Learned estimates of DFT results for known or invented materials (not first-principles results):

| Formula | Space group | Theory | Hole effective mass mh* [m0] |
|---|---|---|---|
| ZnAs2 | I4122 | ML-r²SCAN+rVV10 | 0.41 |
| Ca3TlTcSbO12 | P1 | ML-r²SCAN | 14.4 |
| NaY4ScSe2S6 | P-1, no. 2 | ML-r²SCAN | 0.94 |
| BaSr3Nb4O14 | P1, no. 1 | ML-r²SCAN | 3.3 |